These calculated values have been blurred a little, so none is exact.

The approximate r²SCAN result for the (4+/3+) level relative to the valence band maximum of the complex formed by strontium incorporated on the hafnium sublattice and nitrogen incorporated on the oxygen sublattice in baddeleyite-type HfO2 (remark: the host may rearrange around N_O–Sr_Hf(+4); N_O–Sr_Hf(+4) may not be converged) is about -0.2 eV.
With the approximate r2SCAN+rVV10 with HSE06 band edges functional, the CBM of HfZrO4 relative to LaBO3 for HfZrO4(001) (P-1) [baddeleyite (001)]/LaBO3(101) (Pnma) works out to about -1.3 eV.
In the approximate HSE description of Cu as an interstitial at the interface of Al0.25Ga0.75As on GaAs(001) (1.56×10¹⁴ per cm²), the interface segregation energy with respect to a bulk-like site in GaAs is about -0.1 eV.
The approximate HSE result for the metastable (3+/2+) level's depth below the conduction band minimum of In on Zn's site next to a vacancy of Se in zinc-blende ZnSe (F-43m) is about 1.67 eV.
